At the ML-r²SCAN+rVV10 level, melt-quenched amorphous Si₀.₅₃Al₀.₄₇O₁.₂₆N₀.₃₄ (remark: a learned potential made the glass) shows a mass per unit volume of 2.80 g/cm³.

At the ML-r²SCAN+rVV10 level, melt-quenched amorphous SiO₂-La₂O₃-BaO (molar ratio 62.1:14.9:23) (remark: a learned potential made the glass) shows a mass per unit volume of 4.30 g/cm³.

According to ML-r²SCAN+rVV10, melt-quenched amorphous Se₈₂Te₁₄Si₄ (remark: a learned potential made the glass) has a mass per unit volume of 4.38 g/cm³.

At the ML-r²SCAN+rVV10 level, melt-quenched amorphous SrO-HfO₂ (molar ratio 61:39) (remark: a learned potential made the glass) shows a mass per unit volume of 6.20 g/cm³.

At the ML-r²SCAN+rVV10 level, melt-quenched amorphous SiO₂-SrO-Y₂O₃ (molar ratio 73.3:22:4.7) (remark: a learned potential made the glass) shows a mass per unit volume of 3.09 g/cm³.

According to ML-r²SCAN+rVV10, melt-quenched amorphous Sb₄₁As₂₃Te₂₂S₁₄ (remark: a learned potential made the glass) has a mass per unit volume of 5.44 g/cm³.

According to ML-r²SCAN+rVV10, amorphous Si63Ti30La7 oxide (remark: a learned potential made the glass) has a mass per unit volume of 2.92 g/cm³.

At the ML-r²SCAN+rVV10 level, melt-quenched amorphous TiO₂-In₂O₃-SnO₂-HfO₂ (molar ratio 53.7:14.3:19.4:12.6) (remark: a learned potential made the glass) shows a mass per unit volume of 5.87 g/cm³.

At the ML-r²SCAN+rVV10 level, melt-quenched amorphous Ge₅₇Se₄₃ (remark: a learned potential made the glass) shows a mass per unit volume of 4.85 g/cm³.

At the ML-r²SCAN+rVV10 level, amorphous Si66B25Zr9 oxynitride with 44% N (remark: a learned potential made the glass) shows a mass per unit volume of 2.78 g/cm³.

At the ML-r²SCAN+rVV10 level, melt-quenched amorphous Ga₂O₃-SiO₂ (molar ratio 68.1:31.9) (remark: a learned potential made the glass) shows a mass per unit volume of 4.54 g/cm³.

At the ML-r²SCAN level, a-W₃₆Al₃₆Si₂₈ (remark: a learned potential made the glass) shows a mass per unit volume of 9.29 g/cm³.

At the ML-r²SCAN+rVV10 level, melt-quenched amorphous B₀.₈₈Zr₀.₁₂O₁.₀₄N₀.₃₅ (remark: a learned potential made the glass) shows a mass per unit volume of 2.48 g/cm³.

At the ML-r²SCAN+rVV10 level, amorphous Fe62Hf38 oxide (remark: a learned potential made the glass) shows a mass per unit volume of 7.25 g/cm³.

According to ML-r²SCAN+rVV10, melt-quenched amorphous Al₂O₃-HfO₂-ZrO₂ (molar ratio 25:38.7:36.2) (remark: a learned potential made the glass) has a mass per unit volume of 6.14 g/cm³.

According to ML-r²SCAN+rVV10, amorphous Sr57La43 oxide (remark: a learned potential made the glass) has a mass per unit volume of 5.13 g/cm³.

According to ML-r²SCAN+rVV10, amorphous In48Ge30Hf12Sn10 oxide (remark: a learned potential made the glass) has a mass per unit volume of 6.46 g/cm³.

At the ML-r²SCAN+rVV10 level, melt-quenched amorphous HfO₂-SiO₂-SrO (molar ratio 61:26:13) (remark: a learned potential made the glass) shows a mass per unit volume of 6.86 g/cm³.

At the ML-r²SCAN+rVV10 level, amorphous Ti71Nb17La12 oxide (remark: a learned potential made the glass) shows a mass per unit volume of 4.46 g/cm³.

According to ML-r²SCAN+rVV10, amorphous Zr54Hf29La12Ti5 oxide (remark: a learned potential made the glass) has a mass per unit volume of 6.67 g/cm³.

At the ML-r²SCAN+rVV10 level, melt-quenched amorphous In₂O₃-ZnO-WO₃ (molar ratio 61.3:30.6:8.1) (remark: a learned potential made the glass) shows a mass per unit volume of 6.78 g/cm³.

At the ML-r²SCAN+rVV10 level, melt-quenched amorphous SnO₂-Nb₂O₅-TeO₂-In₂O₃ (molar ratio 44.4:19.6:24.8:11.1) (remark: a learned potential made the glass) shows a mass per unit volume of 5.71 g/cm³.

At the ML-r²SCAN+rVV10 level, melt-quenched amorphous ZrO₂-Al₂O₃-Ta₂O₅ (molar ratio 65.8:30.2:4) (remark: a learned potential made the glass) shows a mass per unit volume of 4.85 g/cm³.

According to ML-r²SCAN+rVV10, melt-quenched amorphous Bi₂O₃-PbO-ZnO (molar ratio 46:33.6:20.4) (remark: a learned potential made the glass) has a mass per unit volume of 8.07 g/cm³.